Properties predicted by machine learning for materials that may not exist (not first-principles results).

When AcTeSe [P4/nmm] is calculated with ML-r²SCAN+rVV10, the imaginary dielectric function ε_2 (interband only) at 1.5 eV is 0.70. When Zr2Rh5GaB2 [P4/mbm] is calculated with ML-r2SCAN meta-GGA, the imaginary dielectric function ε_2 (interband only) at 1.5 eV is 20.0. We ran ML-r2SCAN meta-GGA on LiTi16Ta5C14O9 [Cm] and found that its imaginary dielectric function ε_2 (interband only) at 1.5 eV is 12.2. When V2MnIr [F-43m] is calculated with ML-r2SCAN meta-GGA, the imaginary dielectric function ε_2 (interband only) at 1.5 eV is 37.0. When Ir2MnGa [P4/mmm] is calculated with ML-r2SCAN meta-GGA, the imaginary dielectric function ε_2 (interband only) at 1.5 eV is 21.0. We ran ML-r2SCAN meta-GGA on ScTi2Ru3 [P-3m1] and found that its imaginary dielectric function ε_2 (interband only) at 1.5 eV is 17.1. We ran ML-r²SCAN+rVV10 on Mg6PN [R-3m] and found that its imaginary dielectric function ε_2 (interband only) at 1.5 eV is 12.5. We ran ML-r2SCAN meta-GGA on Al4Ni2Ag2Pd7S [Imma] and found that its imaginary dielectric function ε_2 (interband only) at 1.5 eV is 23.9. When CrTa5Co2 [I4/mmm] is calculated with ML-r2SCAN meta-GGA, the imaginary dielectric function ε_2 (interband only) at 1.5 eV is 36.8. We ran ML-r2SCAN meta-GGA on Ge2PS [R-3m] and found that its imaginary dielectric function ε_2 (interband only) at 1.5 eV is 8.0. We ran ML-r2SCAN meta-GGA on Sr2Pt2Al [C2/c] and found that its imaginary dielectric function ε_2 (interband only) at 1.5 eV is 22.6. When CaRu2CuGa4 [R-3m] is calculated with ML-r2SCAN meta-GGA, the imaginary dielectric function ε_2 (interband only) at 1.5 eV is 21.2.